# Predictions of a model fitted to DFT for materials that may not exist (not simulated directly)

Q: What does ML-r2SCAN+U, with HSE06's ε∞ give for CsCr$_3$O$_8$ (No. 62)?
A: The static permittivity is 7.

Task: estimate the ML-r²SCAN result for Ba$_7$SrTa$_{32}$O$_{88}$ (No. 149) (remark: without LO-TO splitting).
Answer: top optical phonon 932 cm-1

Task: estimate the ML-r2SCAN+rVV10 result for amorphous Si$_{0.83}$La$_{0.11}$B$_{0.06}$O$_x$N$_y$ (N/(N+O) = 0.05) (remark: a learned potential made the glass).
Answer: density 2.8 g/cm³

Q: What does ML-r²SCAN give for a neutral Mn vacancy in Ti4MnFe (P4/mmm) (Mn-rich)?
A: The defect formation energy is 1.7 eV.

Task: estimate the ML-r2SCAN+rVV10 with HSE06 band edges result for cubic C(100) on tetragonal AgInS$_2$(110).
Answer: valence offset (film less substrate) -0.1 eV

Q: What does ML-r2SCAN with HSE06 band edges give for YNi on SiGe(110) (remark: this method failed a lab check)?
A: The electron barrier is 0.6 eV.

Task: estimate the ML-r2SCAN+rVV10 result for the (010) surface plane of GeIrTe (No. 29).
Answer: surface energy 1.0 J/m2

Q: What does ML-HSE06 with spin–orbit coupling give for the junction between ZnCdSe (Zn content 62.5%) and In$_{0.5}$Al$_{0.4375}$Ga$_{0.0625}$As, strained to InP (110) (remark: this method failed a lab check)?
A: The electron barrier from the first layer into the second is 0.2 eV.

Task: estimate the ML-r2SCAN with HSE06 band edges result for N on Se's site in Zn4SeS3 (R3m) (in the growth that favours it most) (remark: further charges may be stable).
Answer: formation energy with Fermi level in mid gap 1.2 eV

Q: What does ML-r²SCAN give for LaSnF7 (P21)?
A: The bulk modulus is 35 GPa.

Q: What does ML-r2SCAN and r2SCAN+rVV10 give for KCl (Fm-3m)?
A: The electronic permittivity is 2.3.

Q: What does ML-r2SCAN+rVV10 give for amorphous Hf57La43 oxynitride with 41% N (remark: a learned potential made the glass)?
A: The density is 8.1 g/cm³.

Q: What does ML-HSE06 give for a v$_{Nb}$ center in Ag$_3$NbTe$_2$S$_2$ (No. 14) (remark: further charges may be stable)?
A: The transition level above valence band (+1/0) is 0.4 eV.

Task: estimate the ML-HSE06 result for KNaTaWO6 (R-3m).
Answer: estimated band gap 0.0 eV

Q: What does ML-HSE06 give for a Sr$_{Au}$ center in YAuSe$_2$ (No. 156) (remark: further charges may be stable)?
A: The transition level above valence band (+1/0) is 1.4 eV.

Q: What does ML-r2SCAN+rVV10 give for single-layer PdSe$_2$ in contact with Co(0001)?
A: The unrelaxed work of separation is 3.0 J/m².

Task: estimate the ML-r²SCAN result for TlGdSe$_2$ (No. 227).
Answer: electronic permittivity by r2SCAN 8.0

Q: What does ML-r2SCAN+rVV10 give for the (100) surface plane of MgRuPtGa (No. 216)?
A: The work function is 4.2 eV.

Q: What does ML-r2SCAN with HSE06's shift give for amorphous Ge$_5$Sb$_{14}$Se$_{81}$ (remark: a learned potential made the glass; this method failed a lab check)?
A: The estimated Tauc gap is 1.4 eV.

Q: What does ML-r2SCAN and r2SCAN+rVV10 give for Mg$_2$HgZnS$_4$ (No. 121)?
A: The electronic permittivity is 5.0.

Q: What does ML-r²SCAN give for Hf3Sc3VBi2 (P-62m)?
A: The estimated band gap is 0.0 eV.

Task: estimate the ML-r²SCAN result for NbCrN in contact with 4H-SiC(0001).
Answer: interface energy 0.4 J/m²

Task: estimate the ML-r2SCAN+rVV10 with HSE06 band edges result for single-layer SnO in contact with Y(10-10) (remark: this method failed a lab check).
Answer: electron barrier 1.7 eV

Q: What does ML-r²SCAN give for BiCd$_4$O(BO$_3$)$_3$ (No. 8) (remark: without LO-TO splitting)?
A: The top optical phonon is 1316 cm-1.